Estimates from a network trained on simulations for possibly hypothetical materials (not simulated directly)

Within ML-r²SCAN, LiBaInMoO6 (F-43m) is found to have an estimated VBM–CBM gap of 2.54 eV.
amorphous P2O5–SnO2 (86.9 mol% P2O5, 13.1 mol% SnO2) was studied in ML-r²SCAN+rVV10 (remark: a learned potential made the glass), where its energy of formation from the elements equals -2.18 eV per atom.
Within ML-r²SCAN with hybrid band edges, the B0.7Ti0.3SeN0.43/Si interface (remark: a learned potential made the glass; this method failed a lab check) is found to have an Ec(B0.7Ti0.3Se1N0.43) - Ec(Si) of 1.07 eV.
The (110) surface of Ba4ZnGa (P4/mmm) was studied in ML-r²SCAN+rVV10, where its E_vac − EF equals 2.51 eV.
Within ML-r²SCAN with HSE06 band edges, the Pt2Si/GaN (0001) contact (remark: this method failed a lab check) is found to have a Schottky barrier to the conduction band of 0.98 eV.
Within ML-r²SCAN, NdAl14Cu6Rh4 (Imma, no. 74) is found to have a shear modulus G of 84 GPa.
amorphous Hf60Nb40 oxynitride with 47% N was studied in ML-r²SCAN (remark: a learned potential made the glass), where its static relative permittivity εr equals 27.3.
Within ML-r²SCAN+U+rVV10, K3CrBr6 (P21/c) is found to have an estimated VBM–CBM gap of 2.39 eV.
Within ML-PBEsol, a (10-1)-oriented surface of Ti4NbOs (C2/m, no. 12) is found to have an E_vac − EF of 3.61 eV.
the Nb3Ni/Al2O3 interface was studied in ML-r²SCAN (remark: a learned potential made the glass), where its work of separation with slabs frozen at the interface geometry equals 2.57 J/m².
Within ML-PBEsol, ThCo3B2 (P6/mmm, no. 191) is found to have a K0 of 233 GPa.
Within ML-r²SCAN+rVV10 with HSE06 band edges, a cubic LaNi2 (100) contact on cubic MnO (100) (remark: this method failed a lab check) is found to have a Schottky barrier to the conduction band of 0.93 eV.
LiZrPtTl (C2, no. 5) was studied in ML-r²SCAN+rVV10, where its enthalpy of formation equals -0.67 eV per atom.
Within ML-r²SCAN, the (211) surface of Ba26TmO26N (Imm2) (remark: 4f levels left out) is found to have an ionisation energy of 1.98 eV.
amorphous Sb89Ta11 oxynitride with 29% N was studied in ML-r²SCAN (remark: a learned potential made the glass), where its form. energy equals -1.37 eV per atom.
Rb2PbZnF6 (Fm-3m) was studied in ML-r²SCAN, where its estimated VBM–CBM gap equals 4.61 eV.